Properties predicted by machine learning for materials that may not exist (not calculations).

compound	symmetry	case	method	remark	result
non-crystalline Ga24.4Zn10.5In7.2O57.9	-	-	ML-r2SCAN+rVV10	a learned potential made the glass	E-modulus 106 GPa
BaW2O7	P2_1	-	ML-DFT-r2SCAN	-	static dielectric constant ε_0 24.5
Li3CuI2	I4/m	-	ML-r2SCAN+rVV10, without spin-orbit coupling, averaged at 300 K, over all directions	-	⟨m_h*⟩ 1.95 m_0
NbFeGe	Pnma	Vac_{Nb}^0 defect, under niobium-rich conditions	ML-DFT-r2SCAN	-	energy of formation 2.20 eV
Ca	P63/mmc	dilute Ru solute	ML-DFT-r2SCAN	-	solution enthalpy referenced to the pure solute element 0.84 eV
amorphous La2Si2O7 on monolayer MoS2	-	-	ML-r2SCAN with hybrid band edges	a learned potential made the glass; this method failed a lab check	CBO (La2Si2O7 − MoS2) 3.42 eV
Ba3LaSb5PtAu4	Cm	-	ML-r2SCAN+rVV10	-	shear modulus 27.9 GPa
Mg2Co3O8	P-1	-	ML-r2SCAN+U	without LO-TO splitting	highest-frequency Γ mode without LO–TO splitting 707 cm^-1
AlP(110) covered by Zr2Ni	-	-	ML-DFT-r2SCAN	-	interfacial energy σ -0.20 J m⁻²
Cs5Ce2F12	I4_1/amd	-	ML-r2SCAN+U	-	predicted band gap 0.00 eV
monoclinic Pt5Se4(001)/cubic C(110) interface	-	-	ML-r2SCAN+rVV10 with HSE06 band edges	this method failed a lab check	E_c − E_F at the interface 3.95 eV
Mg3Te2Se	Imm2	Bi_{Mg} defect	ML-DD-RSH-CAM	further charges may be stable	(0/+1) donor level above the valence band 2.37 eV
K2Zn3Te4	P6_222	-	ML-DFT-r2SCAN	-	r2SCAN-BTE orientationally averaged lattice thermal conductivity at 300 K in the isotopically pure limit 0.71 W/mK
SrLaMgAu	F-43m	-	ML-DFT-r2SCAN	-	predicted band gap 0.00 eV
non-crystalline Nb–Hf–Si–O (22 at.% Nb, 5.9 at.% Hf, 1.8 at.% Si and 70.3 at.% O)	-	-	ML-r2SCAN+rVV10	a learned potential made the glass	formation energy per atom -3.01 eV per atom
ScZrAl (111)	P4/nmm	-	ML-BEEF-vdW, on RPBE's structures	-	energy of adsorption E_ad of sulfur at the BEEF-vdW level -3.43 eV
NaTl2ScCl6	P2_1/c	-	ML-r2SCAN+rVV10	-	effective mass of electrons 4.2 m_0
RuPS (010)	P2_1/c	from the bulk band edges	ML-DFT-r2SCAN	-	ionisation energy 5.50 eV
Tl2CaO4	P2_1/c	-	ML-r2SCAN+U	without LO-TO splitting	highest-frequency Γ mode without LO–TO splitting 583 cm^-1
Rh2Mn (013)	Pnma	-	ML-RPBE	-	RPBE-calculated hydrogen adsorption energy ΔE_H* -0.52 eV
V2HfN (10-10)	P6_3/mmc	-	ML-DFT-r2SCAN	-	work function Φ 3.94 eV
SrZn2(AsO4)2	P2_1/c	Sm_{Sr} defect, in the growth environment that most promotes this defect	ML-r2SCAN with HSE06 band edges	further charges may be stable	formation energy (E_F = E_g/2) 0.34 eV
BeHf on amorphous ZrO2	-	-	ML-DFT-r2SCAN	a learned potential made the glass; this method failed a lab check	effective work function (EWF) 3.71 eV
MoRu deposited on a-HfSiO4	-	-	ML-DFT-r2SCAN	a learned potential made the glass; this method failed a lab check	effective work function (EWF) 4.30 eV
Be2Te3O8	C2/c	La_{Be} defect, in the growth environment that most promotes this defect	ML-r2SCAN with HSE06 band edges	further charges may be stable	formation energy (E_F = E_g/2) 2.15 eV
Y2ZrAs3	I4/mmm	-	ML-DFT-r2SCAN	-	bulk modulus K 96 GPa
CH3O7PrS	P43	-	ML-DFT-r2SCAN	-	bulk modulus K 48.0 GPa
1T-TaSe2/single-layer GaS junction	-	-	ML-r2SCAN+rVV10	-	rigid work of separation 0.26 J m⁻²
RbKCdO2	I4mm	-	ML-DFT-r2SCAN	without LO-TO splitting	highest-frequency Γ mode without LO–TO splitting 546 cm^-1
Si(001) covered by YCu5	-	-	ML-DFT-r2SCAN	-	interfacial energy σ 0.36 J m⁻²
non-crystalline Si–Sc–O–N (22.8 at.% Si, 14.6 at.% Sc, 52.6 at.% O and 10 at.% N)	-	-	an ML model of a learned potential	-	dens. 2.92 g/cm3
La2ScSi2 (010)	Immm	-	ML-DFT-r2SCAN	-	work function Φ 3.13 eV